# Learned estimates of DFT results for real and hypothetical materials (not first-principles results)

Co8Mo4Re5Si2 in #166 by ML-r²SCAN -> estimated band gap 0.00 eV
CeSbSe4 in #11 by ML-r²SCAN+rVV10 -> estimated band gap 0.00 eV
ordered Hf0.5Ti0.5Co2Zn in #123 by ML-r²SCAN -> estimated band gap 0.00 eV
AlNbO6Pt in #10 by ML-r²SCAN -> estimated band gap 1.14 eV